Crystal; Space group; System; Theory; Remark; Result
BaSnF6; R-3; Fe substituting for Sn (Fe_Sn); ML-HSE06 hybrid DFT; further charges may be stable; E(0/+) - E_VBM 1.49 eV
KBSe3; Cc; -; ML-r²SCAN+rVV10; -; m_h* 1.27 mₑ